This document contains no calculations or measurements, only machine-learned estimates of what each named method would give. Some random noise has been added.

The segregation energy that surrogate r2SCAN meta-GGA assigns to one nickel atom in an interstitial position at the boundary between Ge(001) and a film of Pt3Si (remark: an idealized interface) is about -1.87 eV.
Going by surrogate r2SCAN meta-GGA, the segregation energy (dopant energy at the best interface site minus that inside the semiconductor) for chlorine at an interstitial site at the interface of TiB2 on Si(111) (remark: an idealized interface) should be -1.5 eV.
The surrogate r2SCAN meta-GGA result for the segregation energy (final minus initial energy as the dopant leaves the semiconductor interior for the best interface site) of substitutional antimony on the Si site at the junction of Ru and SiGe(110) (remark: an idealized interface) is about -1.3 eV.
Our surrogate r2SCAN meta-GGA estimate of the interfacial dopant segregation energy for silicon occupying one Ge site in the interfacial region of Zr3Si2/Ge(111) (remark: an idealized interface) is -0.2 eV.
Result for boron on the Ge sublattice at the Ge(111) face beneath a layer of Zr5Ge3 (remark: an idealized interface), surrogate r2SCAN meta-GGA level, dopant segregation energy (best interface site relative to the semiconductor interior, negative if the interface is preferred): -0.36 eV.
For the Se_Si substitutional defect at the interface of Si(001) with an overlayer of amorphous La0.8Si0.2O1.6 (remark: an idealized interface; a learned potential made the glass), we find the surrogate r2SCAN meta-GGA segregation energy (best interface site versus semiconductor bulk, negative values favour pile-up) to be -0.25 eV.
Turning to bismuth on the Ge sublattice placed at the LaCu2 (relaxed from COD 1524225)-on-Ge(110) interface (remark: an idealized interface), the surrogate r2SCAN meta-GGA segregation energy per atom (most stable interface position minus a position inside the semiconductor) amounts to about -1.39 eV.
[surrogate r2SCAN meta-GGA] The minimum segregation energy (interface minus semiconductor interior, at the most favourable site) for an extra boron atom between lattice sites at the plane of contact between TiPt3 and Si(001) (remark: an idealized interface) is -1.9 eV.
At the surrogate r2SCAN meta-GGA level, the interface segregation energy for sulfur at a site normally held by Si in the interfacial region of PdGa (relaxed from COD 8103055)/Si(111) (remark: an idealized interface) is -2.34 eV.
